Calculated results with some random noise added

Calculations on a Sr_Hf-Y_Zr pair in ordered Hf0.5Zr0.5O2 (Pc) (chemically ordered alloy) with approximate HSE06 yield an E_bind for EF at the CBM (energy cost of separating the pair) of -0.23 eV.
With approximate HSE06, we obtain for a B_C-V_C pair in 4H-SiC (P63mc) a donor level (+/0) above Ev of 1.67 eV.
With approximate HSE06, we obtain for a F_O-Li_Be pair in bromellite (BeO) a transition level (0/2−) above Ev of 9.26 eV.
Calculations on interstitial Zr (Zr_i) diffusion in Si2N2O (Cmc21) (orthorhombic, charge state +2, unpaired electrons: 2) with approximate r2SCAN yield a barrier to migration in the [0 0 1] direction of 1.88 eV.
With approximate r2SCAN, we obtain for interstitial N (N_i) diffusion in Si (Fd-3m) (diamond-cubic, charge state +1) (remark: The lowest form's or the saddle's largest moves, in the smaller cell and then in HSE06, add up to over 0.8 Å, so HSE06's value is less sure) a barrier to migration in the [0 1 1] direction of 1.42 eV.
Calculations on a Nb_Ti-H_i pair in tetragonal TiSrO3 (I4/mcm) with approximate HSE06 (remark: sensitive to the host's soft mode; the perfect host can distort, which the reference lacks) yield an E_bind for neutral pair from neutral constituents (energy cost of separating the pair) of 0.02 eV.
With approximate HSE06, we obtain for Li on Zn's site next to interstitial H in zinc-blende ZnSe (F-43m) an E_bind for EF at the VBM (energy cost of separating the pair) of 0.79 eV.
With approximate HSE06, we obtain for interstitial O in monoclinic HfO2 (P21/c) a double donor level (2+/+) above Ev of 0.97 eV.
Calculations on interstitial C (C_i) diffusion in ZnTe (zinc telluride) (F-43m) (zinc-blende, charge state 0) with approximate r2SCAN yield an Em (3D) of 0.76 eV.
With approximate HSE06, we obtain for a Li_Al-S_N pair in wurtzite AlN (P63mc) a donor level (+/0) above Ev of 0.59 eV.
Calculations on a Sn_Ga-Sn_Ga pair in wurtzite GaN (P63mc) with approximate HSE06 (remark: at or just beyond a band edge in HSE06) yield a donor level (+/0) below Ec of -0.09 eV.
Calculations on interstitial Ru (Ru_i) diffusion in MoS2 (molybdenum sulfide) (P63/mmc) (bulk 2H, charge state 0) with approximate r2SCAN (remark: At the highest saddle the closed shell isn't the lowest electronic state; If the spin changes on the way, to 2 unpaired electrons, the barrier in r2SCAN could be as low as 0.87 eV; If the spin changes on the way, to 2 unpaired electrons, the barrier in HSE06 could be as low as 0.78 eV) yield an E_mig within the (0 0 1) plane of 0.67 eV.